Within ML-HSE, GdDy(BO₃)₂ (space group P2₁, #4) (remark: 4f levels left out) is found to have a predicted smallest valence-to-conduction band separation at the same k-point of 6.77 eV.

Within ML-r2SCAN+rVV10, RbBaAs (space group Pnma, #62) is found to have a predicted smallest valence-to-conduction band separation at the same k-point of 1.38 eV.

Within ML-HSE, Sr₇Zn₁₂Cr₂S₁₅O₈ (space group P-1, #2) is found to have a predicted smallest valence-to-conduction band separation at the same k-point of 2.08 eV.

Within ML-HSE, Ag₂CsTaSe₄ (space group P-42m, #111) is found to have a predicted smallest valence-to-conduction band separation at the same k-point of 3.03 eV.

Within ML-r²SCAN, CsAuH2F8 (space group C2/m) is found to have a predicted smallest valence-to-conduction band separation at the same k-point of 2.64 eV.

Within ML-r2SCAN+rVV10, HfZr₂Ge₃O₉ (space group P2₁/m, #11) is found to have a predicted smallest valence-to-conduction band separation at the same k-point of 2.50 eV.

germanium(II) fluoride (space group R3m, #160) was studied in ML-HSE, where its predicted smallest valence-to-conduction band separation at the same k-point equals 5.60 eV.

Within ML-r²SCAN, Fr₂Rb₈BeTe₅H₁₉ (space group P-1, #2) is found to have a predicted smallest valence-to-conduction band separation at the same k-point of 2.03 eV.